silicon disulfide (P21/c), silicon-on-sulfur antisite, in the growth that favours it most / ML-r2SCAN+rVV10 with HSE06 band edges (remark: further charges may be stable) / defect formation energy at the valence band maximum (q = +2): 0.26 eV
Rb3Ag (P21/m) / ML-DFT (r2SCAN) / total magnetic moment per atom: 0.001 Bohr magnetons per atom
Cs3AuHg2Cl8 (P-3m1) / ML-r2SCAN+rVV10 / estimated smallest direct band-gap energy E_g,dir: 1.76 eV
CuInBi (Pnma) / ML-r2SCAN+rVV10 / ε_2 at 1.25 eV excluding the intraband (Drude) term: 54.6
P4/nmm Ba2OTe (001) grown on Cmc21 Cs2Se3 (110) / ML-r2SCAN+rVV10 / interfacial dipole: 0.26 eV
CaCuNi14O16 (P4/mmm) / ML-DFT (r2SCAN) / effective mass of electrons in the (001) plane: 2.88 mₑ
KNi2P3O10 (P21/m), at 300 K / ML-r2SCAN+U / anharmonic phonon line width in % of frequency (heat-capacity-weighted average): 2.12
La8YGa5CoSn (I-42m) / ML-DFT (r2SCAN) / lowest of the three principal unscreened plasma energies: 1.52 eV
Sb2Te2O9 (Fdd2) / ML-DFT (r2SCAN) / square of the maximum thickness-mode electromechanical coupling factor: 3.60 %
Li2CeAs2 (P-3m1) / ML-r2SCAN shifted to the HSE06 gap / photon energy hν at the 10 per micron onset of direct absorption: 1.81 eV
Sr2Y3MnSb2 (R3m) / ML-r2SCAN+rVV10 / mean imaginary part of the interband dielectric function from 800 to 2500 nm: 17.1
GaNiOsP2 (I-4m2) / ML-DFT (r2SCAN) / ε_2 at 1.5 eV excluding the intraband (Drude) term: 22.0